Estimated by a model fitted to DFT

Fm-3m RbCl(100) on Fm-3m CsF(100) was studied in ML-r2SCAN+rVV10, where its work of separation equals 0.2 J/m². monoclinic GaTe (20-1) covered by trigonal Ta<sub>2</sub>C (0001) was studied in ML-r2SCAN+rVV10 (remark: this method failed a lab check: work of separation), where its work of separation equals 1.32 J/m². tetragonal LiOH (001) covered by rhombohedral NaHoS<sub>2</sub> (10-14) was studied in ML-r2SCAN+rVV10, where its work of separation equals 0.45 J/m². cubic LaPt<sub>2</sub> (100) covered by cubic Nb<sub>3</sub>Sn (100) was studied in ML-r2SCAN+rVV10, where its work of separation equals 3.78 J/m². monoclinic TaSb<sub>2</sub> (20-1) covered by hcp Er (0001) was studied in ML-r2SCAN+rVV10, where its work of separation equals 2.59 J/m². Within ML-r2SCAN+rVV10, β-Li<sub>3</sub>Sb (110) covered by cubic Ir (110) (remark: this method failed a lab check: work of separation) is found to have a work of separation of 2.99 J/m². hexagonal Co (0001) covered by monoclinic Ta<sub>2</sub>Te<sub>3</sub> (20-1) was studied in ML-r2SCAN+rVV10, where its work of separation equals 1.09 J/m². Within ML-r2SCAN+rVV10, Ru (0001) on LaGaO<sub>3</sub> (100) (orthorhombic perovskite structure) (remark: this method failed a lab check: a work of adhesion's change between two substrates) is found to have a work of separation of 1.7 J/m². Within ML-r2SCAN+rVV10, orthorhombic CuSe<sub>2</sub> (010) covered by cubic ThN (100) is found to have a work of separation of 2.46 J/m². Within ML-r2SCAN+rVV10, tetragonal KN<sub>3</sub> (100) covered by hexagonal Dy (0001) (remark: this method failed a lab check: work of separation) is found to have a work of separation of 1.24 J/m². Within ML-r2SCAN+rVV10, L12 ScRh<sub>3</sub> (111) covered by tetragonal Mo<sub>5</sub>Si<sub>3</sub> (101) is found to have a work of separation of 4.58 J/m². tetragonal Mo<sub>2</sub>N (101) covered by hexagonal Co (0001) was studied in ML-r2SCAN+rVV10, where its work of separation equals 4.48 J/m².